Surrogate-model predictions for real and hypothetical materials:

Ag$_2$Au$_4$GaSi [P$\bar{6}$m2]
functional: ML-DFT-r2SCAN
remark: probably metallic, and in good metals electrons carry most of the heat
minimum lattice thermal conductivity: 0.49 W/(m K)

MgSnSbP [I212121]
functional: ML-r²SCAN+rVV10
minimum lattice thermal conductivity: 0.52 W/(m K)

Nd$_3$NiGaTe$_7$ [P6$_3$]
functional: ML-DFT-r2SCAN
minimum lattice thermal conductivity: 0.39 W/(m K)

Pt$_6$InGa$_5$ [P2/m]
functional: ML-DFT-r2SCAN
remark: probably metallic, and in good metals electrons carry most of the heat
minimum lattice thermal conductivity: 0.68 W/(m K)

V$_2$CoZnGe$_2$ [P$\bar{3}$1m]
functional: ML-DFT-r2SCAN
remark: probably metallic, and in good metals electrons carry most of the heat
minimum lattice thermal conductivity: 1.1 W/(m K)

Pd$_2$Po$_3$ [P$\bar{1}$]
functional: ML-DFT-r2SCAN
remark: probably metallic, and in good metals electrons carry most of the heat
minimum lattice thermal conductivity: 0.35 W/(m K)

Ca$_2$ZnSbN [P4/mmm]
functional: ML-DFT-r2SCAN
remark: probably metallic, and in good metals electrons carry most of the heat
minimum lattice thermal conductivity: 0.9 W/(m K)

U$_4$RuPt [P1]
functional: ML-DFT-r2SCAN
remark: probably metallic, and in good metals electrons carry most of the heat
minimum lattice thermal conductivity: 0.52 W/(m K)

Ba$_4$ZrNb$_3$S$_8$ [R$\bar{3}$m]
functional: ML-DFT-r2SCAN
remark: probably metallic, and in good metals electrons carry most of the heat
minimum lattice thermal conductivity: 0.74 W/(m K)

K$_3$SrBe$_3$AgP$_4$ [Immm]
functional: ML-DFT-r2SCAN
minimum lattice thermal conductivity: 0.81 W/(m K)

VCr$_{16}$Mo$_3$Pt$_4$ [F$\bar{4}$3m]
functional: ML-DFT-r2SCAN
remark: probably metallic, and in good metals electrons carry most of the heat
minimum lattice thermal conductivity: 1.2 W/(m K)

Pt7Ge [P-4c2]
functional: ML-DFT-r2SCAN
remark: probably metallic, and in good metals electrons carry most of the heat
minimum lattice thermal conductivity: 0.62 W/(m K)

Nb3Cu6O11 [P21/c]
functional: ML-DFT-r2SCAN
minimum lattice thermal conductivity: 1.0 W/(m K)

CrPdPt3 [C2/m]
functional: ML-DFT-r2SCAN
remark: probably metallic, and in good metals electrons carry most of the heat
minimum lattice thermal conductivity: 0.82 W/(m K)

Hf$_5$Fe$_4$Pd [P4/mmm]
functional: ML-DFT-r2SCAN
remark: probably metallic, and in good metals electrons carry most of the heat
minimum lattice thermal conductivity: 0.77 W/(m K)

Sc$_3$IrAu$_2$ [P4/mmm]
functional: ML-DFT-r2SCAN
remark: probably metallic, and in good metals electrons carry most of the heat
minimum lattice thermal conductivity: 0.66 W/(m K)

Mn$_5$HfTe$_8$ [F$\bar{4}$3m]
functional: ML-DFT-r2SCAN
remark: probably metallic, and in good metals electrons carry most of the heat
minimum lattice thermal conductivity: 0.35 W/(m K)

DySiAl [Pnma]
functional: ML-DFT-r2SCAN
remark: probably metallic, and in good metals electrons carry most of the heat
minimum lattice thermal conductivity: 0.9 W/(m K)

MgBa$_2$ [I4/mmm]
functional: ML-DFT-r2SCAN
remark: probably metallic, and in good metals electrons carry most of the heat
minimum lattice thermal conductivity: 0.24 W/(m K)

Y$_2$HfO$_5$ [Pnma]
functional: ML-DFT-r2SCAN
minimum lattice thermal conductivity: 1.3 W/(m K)

ordered Cs$_{0.5}$K$_{0.5}$Po$_2$ [P4/mmm]
functional: ML-DFT-r2SCAN
remark: probably metallic, and in good metals electrons carry most of the heat
minimum lattice thermal conductivity: 0.21 W/(m K)

Ti3VMg2 [P-3m1]
functional: ML-DFT-r2SCAN
remark: probably metallic, and in good metals electrons carry most of the heat
minimum lattice thermal conductivity: 1.0 W/(m K)

rubidium silanide (RbSiH$_3$) [Pnma]
functional: ML-DFT-r2SCAN
minimum lattice thermal conductivity: 0.58 W/(m K)

Ca2Pt4Zn3In [P-4m2]
functional: ML-DFT-r2SCAN
remark: probably metallic, and in good metals electrons carry most of the heat
minimum lattice thermal conductivity: 0.54 W/(m K)